Values estimated by a neural network for real and hypothetical materials (not simulated directly)

## AgAl3As2Se2 (P-4m2), O on As's site, in the growth that favours it most
ML-r2SCAN with HSE06 band edges results
remark: further charges may be stable
midgap formation energy: 3.07 eV